Estimates, from a fitted model

Columns: ML-estimated band gap [electron volts]; ML-estimated bulk modulus [GPa]
Mg4In2Se5S2 | 2.73, 40.1
Ba3Ti2Cr6Ni3O28 | 1.55, 60
Sb2Te2.45S0.55 | 0.40, 37.9
GeTeRu | 0.60, 115
NaCaAs | 1.45, 40.9
Tl0.94Na0.06V2ClO6 | 2.40, 36.0
Na3NdAs2S8 | 2.29, 25.0
ZnRh1.92Ni0.08O4 | 2.12, 201